Values estimated by a neural network for possibly hypothetical materials (not first-principles results).

With ML-r2SCAN, we obtain for amorphous hafnium strontium silicon oxide (Hf0.77Sr0.15Si0.08O1.85) (remark: a learned potential made the glass) a static k value of 16.3.
Calculations on a-SiSrON (31.9 at.% Si, 9.5 at.% Sr, 29.3 at.% O and 29.3 at.% N) with ML-r2SCAN (remark: a learned potential made the glass) yield a static k value of 8.7.
With ML-r2SCAN, we obtain for amorphous Al47Ta29B24 oxynitride with 36% N (remark: a learned potential made the glass) a static k value of 11.8.
With ML-r2SCAN, we obtain for a-Se-Ag-As (21 at.% Ag and 6 at.% As, balance Se) (remark: a learned potential made the glass) a static k value of 18.7.
With ML-r2SCAN, we obtain for amorphous hafnium yttrium oxide (Hf0.82Y0.18O1.91) (remark: a learned potential made the glass) a static k value of 19.2.
With ML-r2SCAN, we obtain for amorphous W47Te31Sc22 oxide (remark: a learned potential made the glass) a static k value of 14.2.
Calculations on amorphous yttrium aluminum hafnium scandium oxide (Al/(Y+Al+Hf+Sc) = 0.33, Hf/(Y+Al+Hf+Sc) = 0.18, Sc/(Y+Al+Hf+Sc) = 0.08) with ML-r2SCAN (remark: a learned potential made the glass) yield a static k value of 15.8.
Calculations on amorphous hafnium zirconium germanium lanthanum oxide (Zr/(Hf+Zr+Ge+La) = 0.15, Ge/(Hf+Zr+Ge+La) = 0.14, La/(Hf+Zr+Ge+La) = 0.04) with ML-r2SCAN (remark: a learned potential made the glass) yield a static k value of 18.3.
With ML-r2SCAN, we obtain for amorphous Sn58Al16S14Hf12 oxide (remark: a learned potential made the glass) a static k value of 12.5.
Calculations on amorphous Zr87Ta13 oxide with ML-r2SCAN (remark: a learned potential made the glass) yield a static k value of 23.8.
With ML-r2SCAN, we obtain for a-Zn-Ge-S-Si (24 at.% Ge, 13 at.% S and 5 at.% Si, balance Zn) (remark: a learned potential made the glass) a static k value of 19.5.
With ML-r2SCAN, we obtain for amorphous Sr54Ta23Zr17P6 oxide (remark: a learned potential made the glass) a static k value of 14.3.
With ML-r2SCAN, we obtain for amorphous tellurium tungsten aluminum oxide (W/(Te+W+Al) = 0.2, Al/(Te+W+Al) = 0.14) (remark: a learned potential made the glass) a static k value of 18.1.
Calculations on amorphous Si53Al21Cu16Zr10 oxide with ML-r2SCAN (remark: a learned potential made the glass) yield a static k value of 6.48.
With ML-r2SCAN, we obtain for amorphous silicon tungsten oxide (W/(Si+W) = 0.28) (remark: a learned potential made the glass) a static k value of 5.21.
With ML-r2SCAN, we obtain for amorphous In51Ga43Zn6 oxide (remark: a learned potential made the glass) a static k value of 14.1.
Calculations on a-Al-Sc-O (cation ratio Al:Sc = 81:19) with ML-r2SCAN (remark: a learned potential made the glass) yield a static k value of 10.4.
With ML-r2SCAN, we obtain for a-Si-Ge-Te (40 at.% Ge and 19 at.% Te, balance Si) (remark: a learned potential made the glass) a static k value of 18.8.
With ML-r2SCAN, we obtain for amorphous Si56Ca33Ta11 oxide (remark: a learned potential made the glass) a static k value of 8.1.
With ML-r2SCAN, we obtain for amorphous Fe44Ti39B17 oxide (remark: a learned potential made the glass) a static k value of 17.9.
Calculations on amorphous boron tungsten hafnium oxide (W/(B+W+Hf) = 0.34, Hf/(B+W+Hf) = 0.12) with ML-r2SCAN (remark: a learned potential made the glass) yield a static k value of 7.02.
With ML-r2SCAN, we obtain for amorphous Sb29Cu11Se60 (remark: a learned potential made the glass) a static k value of 24.8.
With ML-r2SCAN, we obtain for a-IGZO (Ga:In:Zn = 45:38:17) (remark: a learned potential made the glass) a static k value of 13.7.
With ML-r2SCAN, we obtain for amorphous Ca3Se62S35 (remark: a learned potential made the glass) a static k value of 6.82.
With ML-r2SCAN, we obtain for a-AlLaON (26 at.% Al, 21.2 at.% La, 16.9 at.% O and 35.9 at.% N) (remark: a learned potential made the glass) a static k value of 20.1.
With ML-r2SCAN, we obtain for a-CaSiBLaON (19.6 at.% Ca, 15.7 at.% Si, 4.8 at.% B, 3.5 at.% La, 42.3 at.% O and 14.1 at.% N) (remark: a learned potential made the glass) a static k value of 11.6.
With ML-r2SCAN, we obtain for amorphous silicon lutetium phosphorus oxide (Lu/(Si+Lu+P) = 0.16, P/(Si+Lu+P) = 0.13) (remark: a learned potential made the glass) a static k value of 5.09.
With ML-r2SCAN, we obtain for amorphous phosphorus aluminum oxide (Al/(P+Al) = 0.28) (remark: a learned potential made the glass) a static k value of 4.53.
Calculations on amorphous hafnium titanium barium oxide (Ti/(Hf+Ti+Ba) = 0.31, Ba/(Hf+Ti+Ba) = 0.27) with ML-r2SCAN (remark: a learned potential made the glass) yield a static k value of 17.4.
Calculations on amorphous B84Al16 oxynitride with 8% N with ML-r2SCAN (remark: a learned potential made the glass) yield a static k value of 4.07.
With ML-r2SCAN, we obtain for amorphous silicon zinc tin gallium oxide (Zn/(Si+Zn+Sn+Ga) = 0.29, Sn/(Si+Zn+Sn+Ga) = 0.2, Ga/(Si+Zn+Sn+Ga) = 0.16) (remark: a learned potential made the glass) a static k value of 9.2.
With ML-r2SCAN, we obtain for amorphous titanium niobium oxide (Nb/(Ti+Nb) = 0.31) (remark: a learned potential made the glass) a static k value of 29.8.